Estimates, from a fitted model

For each compound: ML-estimated bandgap [eV]; ML-estimated atomic volume [Å³]
Hg1 Rb1 Sb1: 0.29 36.2
Tl1.9Na0.1SnCl6 (Fm-3m): 3.91 27.6
KYZnSe3 (Cmcm): 2.53 27.2
Ag1 K1 S3 Si1: 3.09 24.0
Li3 Nb1 S4 (P-43m): 3.49 24.5
Mg1 O1 P1 Pr1: 2.17 18.61
Pb0.98Ag0.02Se: 0.25 28.7
Cu2 In2 Pd1 Te3: 0.87 24.2
Sn0.75Pb0.25Br2: 3.11 31.3
Cl1 O8 P1 Tb4: 5.46 14.19
In2Fe12H18C15: 1.50 9.03
RbCuSiSe3: 2.10 26.7
Al0.7Ga0.3As0.56Sb0.44: 1.47 25.2
Al1 In1 Mg1 Se4: 2.82 26.5
Ga0.2In0.85P0.15As0.8: 0.74 26.5
KNaPOF5: 8.30 14.40
ZnFBiSe2: 1.00 21.6
YBi1.54Pr0.46BrO4: 2.33 17.25
Sm0.9Tb0.1ClO: 4.84 17.80
Al1.4Ga0.6O3: 7.17 9.09
Sb3Ge3Ir (Cm): 0.42 22.7
CsCd0.4Fe0.6SbSe3: 1.15 31.8
BaS2O5.9N0.1: 5.43 15.96
RbNaTeO4: 3.49 16.55
Be0.2Hg0.8Se: 0.58 25.5
Nd2Mg3Sb6O15: 3.24 15.40
La2.48Sc1.52S6: 2.05 22.9
In0.2Rb0.8Nb2PS10: 1.77 24.4
Cd1 Cl2 I1 Tl1: 3.29 29.6
In1 K3 Sb2: 0.89 37.7
Cd1 S4 Sn1 Sr1 (Fdd2): 2.65 25.9
As2 Be1 Si1 (I-42d): 1.71 18.72